# Predictions of a model fitted to DFT for known or invented materials (not calculations)

Crystal	Method	Remark	Threshold shift [V]
amorphous SiO2/HfO2 gate stack with 50% Ce–50% Cs oxide dipole layer	ML-DFT-r2SCAN	a learned potential made the glass; this method failed a lab check; the HfO2 is largely crystalline	-1.010
amorphous SiO2/HfO2 gate stack with 50% Al–50% Tl oxide dipole layer	ML-DFT-r2SCAN	a learned potential made the glass; this method failed a lab check; the HfO2 is largely crystalline	-0.729